These calculated values have been blurred a little, so none is exact

crystal  space group  system  functional  remark  result
cubic aluminium arsenide  -  substitutional tellurium on the arsenic site neighboring substitutional tellurium on the arsenic site  approximate HSE06 hybrid DFT  -  binding energy of the complex for E$_F$ = E$_v$ + E$_g$/2 (> 0 is attractive) -0.24 eV
4H-carborundum  -  substitutional sulfur on the carbon site neighboring substitutional sulfur on the carbon site  approximate HSE06 hybrid DFT  -  binding energy of the complex for neutral defects (> 0 is attractive) 0.51 eV
2H-tungsten(IV) sulfide  -  vacancy on the tungsten sublattice neighboring substitutional molybdenum on the tungsten site  approximate HSE06 hybrid DFT  -  binding energy of the complex for Mo$_\text{W}$ (q = 0) + V$_\text{W}$ (q = -2) -> (Mo$_\text{W}$-V$_\text{W}$) (q = -2) (> 0 is attractive) 0.02 eV
HfSiO4  I41/amd  Al on Si's site next to a vacancy of O  approximate HSE06 hybrid DFT  -  charge-state transition level (+2/+1) referenced to the VBM 0.32 eV
alpha-quartz silicon(IV) oxide  #154  substitutional boron on the silicon site neighboring substitutional boron on the silicon site  approximate HSE06 hybrid DFT  the host may rearrange around B_Si–B_Si(0)  binding energy of the complex for neutral defects (> 0 is attractive) 2.86 eV
diamond-cubic germanium  -  migration of the C$_\text{Ge}$–V$_\text{Ge}$ pair, charge state 0  approximate HSE06 hybrid DFT  The final single points moved r2SCAN's barrier by -0.16 eV, so it depends on the k-points, or on which electronic state a run finds; At the lowest form or the saddle a carrier is only weakly bound, and spreads over much of the supercell  three-dimensional migration energy 2.02 eV
zinc-blende Si$_{0.5}$Ge$_{0.5}$  #216  interstitial hydrogen neighboring substitutional phosphorus on the silicon site, compositionally ordered alloy  approximate HSE06 hybrid DFT  P_Si–H_i(+2) can rearrange into a lower defect  charge-state transition level (+2/0) referenced to the VBM 0 eV
α-aluminum(III) oxide  -  substitutional lanthanum on the aluminum site neighboring substitutional hafnium on the aluminum site  approximate HSE06 hybrid DFT  Hf_Al–La_Al(+3) may not be converged  charge-state transition level (+3/+2) under the CBM 8.02 eV
diamond cubic Si  Fd-3m  Bi on Si's site next to S on Si's site  approximate HSE06 hybrid DFT  -  binding energy of the complex for Bi$_\text{Si}$ (q = 0) + S$_\text{Si}$ (q = 0) -> (Bi$_\text{Si}$-S$_\text{Si}$) (q = 0) (> 0 is attractive) 1.12 eV
HfZrO4  Pc  La on Zr's site next to N on O's site, an ordered alloy  approximate HSE06 hybrid DFT  -  binding energy of the complex for La$_\text{Zr}$ (q = -1) + N$_\text{O}$ (q = +1) -> (La$_\text{Zr}$-N$_\text{O}$) (q = 0) (> 0 is attractive) 0.45 eV
zinc-blende GaP  F-43m  Te on P's site next to a vacancy of P  approximate HSE06 hybrid DFT  Te_P–v_P can rearrange into a lower defect; v_P can rearrange into a lower defect  binding energy of the complex for Te$_\text{P}$ (q = +1) + V$_\text{P}$ (q = +1) -> (Te$_\text{P}$-V$_\text{P}$) (q = +2) (> 0 is attractive) -0.12 eV
diamond (carbon)  -  beryllium at a substitutional site  approximate HSE06 hybrid DFT  -  acceptor ionization energy (0/−1) 1.65 eV